Estimates for ideal, clean interfaces

ML-estimated r²SCAN+rVV10 predicts that the Si-terminated trivanadium silicide (111) (A15 type)–rhodium(111) interface (remark: this method has passed no lab check, and failed one on pairs that react) has an interfacial work of separation of 5.05 J/m^2.
ML-estimated r²SCAN+rVV10 predicts that cesium zirconium chloride (110) [Fm-3m]/lanthanum oxyfluoride (100) [P4/nmm] has an interfacial work of separation of 0.29 J/m^2.
ML-estimated r²SCAN+rVV10 predicts that trinickel silicide (110) [Pm-3m]/Ca3AsN(100) [Pnma] (remark: this method failed a lab check: work of separation) has an interfacial work of separation of 2.3 J/m^2.
ML-estimated r²SCAN+rVV10 predicts that CoSn(0001) [P6/mmm]/V3S(101) [I-42m] has an interfacial work of separation of 4.05 J/m^2.
ML-estimated r²SCAN+rVV10 gives NbRu(110) [P4/mmm]/NaInS2(10-14) [R-3m] (remark: this method failed a lab check: work of separation) an interfacial work of separation of 2.12 J/m^2.
ML-estimated r²SCAN+rVV10 gives SrZn2P2(0001) [P-3m1]/rubidium bromide (100) [Fm-3m] an interfacial work of separation of 0.37 J/m^2.
ML-estimated r²SCAN+rVV10 gives Ag(111) on Ti2N(110) (anti-rutile structure) (remark: this method has passed no lab check, and failed one on pairs that react) an interfacial work of separation of 2.44 J/m^2.
ML-estimated r²SCAN+rVV10 gives RbTbSe2(0001) [R-3m]/SrCuAs(11-20) [P6_3/mmc] an interfacial work of separation of 0.47 J/m^2.
ML-estimated r²SCAN+rVV10 predicts that cobalt distannide (101) [I4/mcm]/Cu2MgSiSe4(010) [Pmn2_1] (remark: this method failed a lab check: work of separation) has an interfacial work of separation of 0.69 J/m^2.
ML-estimated r²SCAN+rVV10 gives trinickel boride (001) [Pnma]/PtSb(10-10) [P6_3/mmc] an interfacial work of separation of 2.53 J/m^2.
ML-estimated r²SCAN+rVV10 predicts that lanthanum monotelluride (100) [Fm-3m]/copper diselenide (001) [Pnnm] has an interfacial work of separation of 2.11 J/m^2.
ML-estimated r²SCAN+rVV10 gives V3S(110) [I-42m]/gallium nitride (110) [F-43m] (remark: this method failed a lab check: work of separation) an interfacial work of separation of 2.53 J/m^2.
ML-estimated r²SCAN+rVV10 predicts that nickel(111) [Fm-3m]/rubidium fluoride (100) [Fm-3m] (remark: this method failed a lab check: work of separation) has an interfacial work of separation of 0.33 J/m^2.
ML-estimated r²SCAN+rVV10 predicts that diplatinum silicide (100) [I4/mmm]/magnesium selenide (100) [Fm-3m] (remark: this method failed a lab check: work of separation) has an interfacial work of separation of 0.86 J/m^2.
ML-estimated r²SCAN+rVV10 predicts that CoGa(110) [Pm-3m]/Nb3Au(100) [Pm-3n] has an interfacial work of separation of 3.59 J/m^2.
ML-estimated r²SCAN+rVV10 gives molybdenum phosphide (10-11) [P-6m2]/CsS(011) [Immm] (remark: this method failed a lab check: work of separation) an interfacial work of separation of 0.72 J/m^2.